Output of a DFT surrogate for known or invented materials (not first-principles results):

When Os(0001) on top of Ti2N(111) is calculated with ML-r²SCAN+rVV10 (remark: this method failed a lab check), the work of separation is 4.27 J/m2.
We ran ML-r²SCAN+rVV10 on Ba(110) on top of ZrSiO4(100) (remark: this method failed a lab check) and found that its work of separation is 1.03 J/m2.
When Sr(001) on MgF2(100) (rutile structure) is calculated with ML-r²SCAN+rVV10 (remark: this method failed a lab check), the work of separation is 0.47 J/m2.
We ran ML-r²SCAN+rVV10 on La(001) on top of C-terminated Ti3AlC(001) (remark: this method failed a lab check) and found that its work of separation is 2.31 J/m2.